Surrogate-model predictions

Compound  Space group  System  Method  Remark  Result
InGaZnO4  P2/m  nearest-neighbor pair of an extra, interstitial oxygen atom and substitutional calcium on the indium sublattice, an ordered alloy  surrogate HSE06  -  E_B (neutral) 1.26 eV
4H-SiC  -  Al_C-F_C pair  ML-predicted HSE06  -  pair binding energy (Al_C(-1) + F_C(0) → Al_C–F_C(-1)) 1.54 eV
germanium  -  Ga on Ge's site next to Zr on Ge's site  ML-predicted HSE06  -  pair binding energy (Ga_Ge(-1) + Zr_Ge(0) → Ga_Ge–Zr_Ge(-1)) -0.03 eV
α-GaN  -  Y_Ga substitutional defect with the P_N substitutional defect as its nearest neighbour  ML-predicted HSE06  shallow levels aren't counted  transition level above valence band (+5/+4) 0.04 eV